Crystal & Space group & Method & Plasma frequency [eV] \\
\hline
CrAg$_{14}$In & No. 123 & ML-r2SCAN & 5.98 \\
Y$_9$MgZr$_{14}$Zn$_{16}$ & No. 164 & ML-r2SCAN & 1.75 \\
Nb6VAl & Cmmm & ML-r2SCAN & 3.68 \\
Y$_2$Pt$_3$Ga$_5$ & No. 36 & ML-r2SCAN & 3.60 \\
TaCu$_4$Ga$_3$ & No. 69 & ML-r2SCAN & 4.39 \\
K$_2$MnS$_3$ & No. 9 & ML-r2SCAN & 0.87 \\
Ca$_2$Rh$_2$In & No. 15 & ML-r2SCAN & 2.95 \\
Sr$_{12}$Pd$_5$In & No. 160 & ML-r2SCAN & 1.76 \\
Ta$_2$MnSi & No. 71 & ML-r2SCAN & 3.30 \\
HfMgTiMn₂Au₃ & #10 & ML-r2SCAN & 3.45 \\
Zr$_4$IrPd & No. 65 & ML-r2SCAN & 4.18 \\
Ti$_8$V$_7$Zn$_8$Si & No. 129 & ML-r2SCAN & 2.21 \\